The following values are all machine-learning estimates of the named functional's results, rather than calculations or measurements. Some random noise has been added.

Entry for a single Fe interstitial at the interface of amorphous Al0.6Si0.4O1.7 on Si(001) (remark: an idealized interface; a learned potential made the glass): ML-estimated r2SCAN best-site segregation energy = -0.3 eV.
The ML-estimated r2SCAN number for the best-site segregation energy (interface minus semiconductor interior) of the V3Sn/Si(110) heterointerface hosting an interstitial Pt atom (remark: an idealized interface) is -1.8 eV.
When a complex of a single Sb atom replacing O and one Ti atom in place of a host Ga atom at nearest-neighbour separation in β-Ga2O3 is treated with ML-estimated HSE06, the neutral-pair binding energy (positive when the pair is more stable than its separate neutral parts) is about 1.3 eV.
With ML-estimated r2SCAN, the work of separation (relaxed, with the impurity staying on whichever surface gives the lower energy) for a film of Cu(111) on AlF3(01-12) (rhombohedral trifluoride structure) with B at 6.9 atoms per nm² at the interface (remark: not checked against measurements) is 0.2 J/m2.
Modelling Al at an interstitial site at the interface of Si(111) with an overlayer of IrO2 (remark: an idealized interface) with ML-estimated r2SCAN, one finds that the interface segregation energy (lowest-energy interface site minus semiconductor bulk site) is -4.15 eV.
The table lists the ML-estimated r2SCAN segregation energy (final minus initial energy as the dopant leaves the semiconductor interior for the best interface site) for an interstitial F atom at the interface between Nb3Ga and Si(111) (remark: an idealized interface) as about -1.85 eV.
Here the interstitial trapping energy (energy before capture minus energy after, neutral charge states throughout) for Si containing an extra Sc atom between lattice sites attached to a vacancy with four As on neighbouring lattice sites is given by ML-estimated HSE06 as 2.60 eV.
What does ML-estimated HSE06 give for the binding energy (drop in energy from two distant neutral defects to one neutral pair) of a defect pair in polar orthorhombic HfO2 with substitutional H on the O site next to an interstitial Nb atom? 2.9 eV.
Within the ML-estimated HSE06 approximation, the pairwise binding energy for B at an interstitial site paired with the Ag_i defect at nearest-neighbour distance in silicon (remark: all defects neutral) takes the value 1.0 eV.
The ML-estimated r2SCAN prediction for the relaxed interfacial work of separation of Li(110) on Ta2C(0001) (anti-CdI2 structure) with an amount of Cl equivalent to 1.15 ML trapped beneath the film (remark: not checked against measurements) is 0.1 J/m².
The pair binding strength (energy by which the neutral pair lies below its separate neutral constituents) obtained with ML-estimated HSE06 for a single Ni interstitial adjacent to the Br-on-Si substitution in Si is 1.22 eV.
The ML-estimated r2SCAN data give the interface segregation energy for a single N interstitial at the interface that Ge(001) forms with La (remark: an idealized interface) as -4.48 eV.
Note on an interface between amorphous HfTiO4 and Si(001) containing the Se_Si substitutional defect (remark: an idealized interface; a learned potential made the glass): interface segregation energy with ML-estimated r2SCAN is -1.27 eV.
For the first-neighbour pair formed by the Nb-on-Ge substitution and the Mn interstitial in SiGe, ordered as zinc blende (the real alloy is random) (remark: all defects neutral), we find the ML-estimated HSE06 defect-pair binding energy to be about 1.2 eV.
Based on ML-estimated HSE06, the pairwise binding energy for a complex of the V_Ga defect and Nb occupying one Ga site at nearest-neighbour separation in zinc-blende GaAs (remark: all defects neutral) is estimated at 1.8 eV.
